Machine-learning estimates, not calculations

1. hexagonal Zr(10-11)/GaSe(0001) (P63/mmc) interface: ML-r2SCAN+rVV10 (remark: this method failed a lab check: work of separation) interfacial work of separation 1.6 J/m^2
2. tetragonal Ba2Nb5O9(001)/cubic TmAu(110) interface: ML-r2SCAN+rVV10 interfacial work of separation 1.8 J/m^2